Properties predicted by machine learning for real and hypothetical materials (not first-principles results):

At the ML-r²SCAN level, Ta$_2$Zn$_2$Si$_2$O$_{11}$ (C2/m) shows a hole mass of 2.93 m_e.
At the ML-r²SCAN level, CaLaAgS$_3$ (Pnma) shows a hole mass of 1.32 m_e.
At the ML-r²SCAN level, Sm$_2$(CN$_2$)$_3$ (C2/m) shows a hole mass of 1.54 m_e.
According to ML-r2SCAN+U, Li$_2$CdO$_2$F (C2/m) has a hole mass of 2.32 m_e.
At the ML-r2SCAN+rVV10 level, RaYAgTe$_3$ (Cmcm) shows a hole mass of 0.43 m_e.
At the ML-r2SCAN+rVV10 level, CaSb2F12 (P-1) shows a hole mass of 28.7 m_e.
At the ML-r²SCAN level, KCu2H3P2O8F2 (C2/m) shows a hole mass of 8.6 m_e.
According to ML-r2SCAN+rVV10, ZnInSn3Br9Cl2 (P1) has a hole mass of 2.28 m_e.
According to ML-r2SCAN+U, BaMnP$_2$O$_7$ (Aem2) has a hole mass of 20.8 m_e.
At the ML-r²SCAN level, SrWO$_2$F$_4$ (P2/c) shows a hole mass of 9.1 m_e.
At the ML-r2SCAN+rVV10 level, La$_3$GaSe$_6$ (Cmc2$_1$) shows a hole mass of 1.07 m_e.
At the ML-r²SCAN level, Li$_3$YBi$_2$S$_6$ (C2/m) shows a hole mass of 0.58 m_e.
According to ML-r²SCAN, SrMg2CrN4 (Pmn21) has a hole mass of 2.10 m_e.
At the ML-r2SCAN+rVV10 level, KU2Tl3Te2S4 (P21) shows a hole mass of 3.19 m_e.
According to ML-r2SCAN+rVV10, C$_{10}$H$_6$Br$_4$O$_2$P$_2$ (P2$_1$) has a hole mass of 5.4 m_e.
At the ML-r2SCAN+U level, K$_2$FeSi$_3$O$_9$ (Imm2) shows a hole mass of 6.1 m_e.
At the ML-r2SCAN+U+rVV10 level, Cs2VBr4F (P4/mmm) shows a hole mass of 9.8 m_e.
According to ML-r2SCAN+rVV10, Ba2BrCl3 (P-4m2) has a hole mass of 2.40 m_e.
According to ML-r²SCAN, NiCaF$_4$ (I4$_1$/a) has a hole mass of 20.3 m_e.
At the ML-r2SCAN+U level, MgFeSiO$_4$ olivine shows a hole mass of 25.4 m_e.
According to ML-r²SCAN, SnAs4O7 (Pmn21) has a hole mass of 2.23 m_e.
According to ML-r2SCAN+U, HoCuO$_3$ (Pnma) has a hole mass of 2.95 m_e.
At the ML-r2SCAN+rVV10 level, C$_6$H$_{12}$MnAs$_8$O$_4$ (P$\bar{1}$) shows a hole mass of 10.1 m_e.
According to ML-r2SCAN+U, KCuNiF$_6$ (Pnma) has a hole mass of 8.7 m_e.
According to ML-r²SCAN, SrWO$_4$ (I4$_1$/a) has a hole mass of 4.0 m_e.
At the ML-r2SCAN+rVV10 level, C$_{19}$H$_{20}$Ru (P$\bar{1}$) shows a hole mass of 18.4 m_e.
At the ML-r2SCAN+U level, ZnMnF$_4$ (Pnc2) shows a hole mass of 9.9 m_e.
According to ML-r²SCAN, CuTa$_2$O$_6$ (Immm) has a hole mass of 3.05 m_e.
At the ML-r²SCAN level, FeGa3 (P42/mnm) shows a hole mass of 1.22 m_e.
According to ML-r²SCAN, Ca3InAuF10 (P1) has a hole mass of 11.3 m_e.
At the ML-r2SCAN+U level, NiMnTeO$_6$ (C2/c) shows a hole mass of 3.4 m_e.
At the ML-r2SCAN+rVV10 level, TlInAs7Cl5 (P-1) shows a hole mass of 1.42 m_e.